Estimates, from a fitted model

# ML-estimated a lattice parameter [Å]; ML-estimated shear modulus [GPa]
Mn3Cu0.77Pd0.23N0.92 [Pm-3m] = 3.917, 84
CoSbH4NO4 [P63] = 7.41, 17.2
Sr0.3Ca0.7Ir4In2Ge4 [I-42m] = 7.30, 63
YP2H6NO6 [P63mc] = 7.88, 16.0
La4Si33Pt16 [I-43d] = 8.45, 74
CuFI [P4/nmm] = 4.620, 12.5
NaK3PdO4 [I41/a] = 8.88, 19.0
Ni2Hf2HoC [I4/mmm] = 5.567, 64
Sn6Nb4Ca [I-42m] = 8.33, 58
chalcopyrite As2GeMg = 5.968, 27.4
Na4Ge12Cu [Im-3m] = 11.28, 23.5
Ce0.8Ca0.2CoGe3 [I4mm] = 6.34, 56
Ti5.061Si0.1178Ge2.2382Ni0.583 [P63/mcm] = 8.26, 76
Rh2SrO4 [Fd-3m] = 8.49, 56
Ir2NbSc0.3Zr0.7 [Fm-3m] = 6.85, 89
YGa1.9Al0.1 [P6/mmm] = 4.349, 55
Hf0.7Ta0.3Fe2 [Fd-3m] = 6.76, 90
Nd9Zn4 [I4/m] = 7.62, 17.6
Ti3Cs2Cl8 [R3m] = 8.44, 10.9
Nb3Au0.4Pt0.6 [Pm-3n] = 5.352, 85
CuCaTeF [P4/nmm] = 4.120, 20.0
Zn3Gd3N [Fd-3m] = 10.10, 43.5
Co4TbP12 [Im-3] = 8.01, 113
KSi4Ni9 [I4/mcm] = 8.45, 66
Al0.0183In0.8957Ag0.088Pd0.998 [Pm-3m] = 4.266, 36.4
TiGe12Pt4 [Im-3] = 7.80, 28.6
Ti0.24V0.17Zr0.1275Hf0.0425Mn0.17Co0.17Fe0.08 [P63/mmc] = 5.175, 63
CdBrI [R3m] = 4.195, 9.1
Nb5S4P4 [I4/m] = 6.40, 76
Fe2TbB2N [I4/mmm] = 4.534, 109
Tl0.94Mo3Se2.99Te0.01 [P63/m] = 9.56, 20.8
SnIrFe2 [I-4m2] = 5.886, 61